# Learned estimates of DFT results for possibly hypothetical materials (not simulated directly)

BSiS (R-3m) by ML-HSE06 => optical dielectric constant 7.11
LiNaTe (P6₃/mmc, no. 194) by ML-r²SCAN => optical dielectric constant calculated with r2SCAN 4.75
KLiO₂₁Si₁₀ (P2/c, no. 13) by ML-HSE06 => optical dielectric constant 2.27
Ir₂Sn₃Te₃ (R-3, no. 148) by ML-r²SCAN => optical dielectric constant 16.1
F₅PtY (P-1, no. 2) by ML-r²SCAN => optical dielectric constant 2.52
Li2V9Ag4Se4S8 (P21/c) by ML-r²SCAN => optical dielectric constant calculated with r2SCAN 11.5
LiVS2 (P63/mmc) by ML-HSE06, on the structure from r²SCAN+rVV10 => HSE06 electronic dielectric constant 10.9
Cd₈Ge₃Mg₈OSe₁₂ (C2, no. 5) by ML-r²SCAN => optical dielectric constant calculated with r2SCAN 7.19